ML estimates for materials that may not exist:

| Crystal | Functional | Remark | Static dielectric constant |
|---|---|---|---|
| amorphous (Al₂O₃)₀.₃₆₄(B₂O₃)₀.₂₆₃(CaO)₀.₃₀₅(Na₂O)₀.₀₆₈ | ML-r2SCAN meta-GGA | a learned potential made the glass | 7.35 |